Estimates, from a fitted model

ML-estimated Debye temperature Θ_D [K]
Ta2Cr0.8Mo0.2B2 is 566
Ga0.2In0.8Sb is 214
Pb₀.₄Sn₀.₁Se₀.₉Te₀.₆ is 153
Ge₂ScW₂ is 360
AgHo₂KS₄ is 252
Sm₂Co₁.₉₃Cd₀.₈Al₀.₂ is 227
InLi₂Sn is 231
Sc2B is 490
AlMgSr is 303
Er(Sb3Nb)4 is 289
Al₃Ru₃S₉Zr₄ is 378
silver hydride (AgH) is 233
BaAsO is 232
EuMn₂Ru₂ is 256
CCuMg is 423
ErAgN2 is 334
O₄S₃Y₄ is 383
Te3F2 is 174
PbPt₂Tb is 197
Pb₀.₂₈Sn₀.₇₂Se₀.₂Te₀.₈ is 190
TaSe1.29Te0.71 is 166
Sr2NiTe0.71W0.29O6 is 410
CeAu₃Al₆.₄₄Si₀.₅₆ is 305
MnSbTe (space group No. 14) is 200